Calculated results with some random noise added

* wurtzite gallium(III) nitride in P63mc, Sn-H pair (Sn_Ga–H_i): approximate hybrid DFT (HSE06) binding energy of the complex (positive if bound) for (Sn_Ga–H_i)^{••} from Sn_Ga^{•} + H_i^{•} -0.86 eV
* alpha-Al2O3 in R-3c, Ge on Al's site next to Zr on Al's site: approximate hybrid DFT (HSE06) (remark: some electrons of Ge_Al–Zr_Al(-4) may be the host's own; Ge_Al–Zr_Al(-4) may not be converged; the host may rearrange around Ge_Al–Zr_Al(-4); some electrons of Ge_Al(-3) may be the host's own) binding energy of the complex (positive if bound) for Fermi level at the conduction band minimum 1.15 eV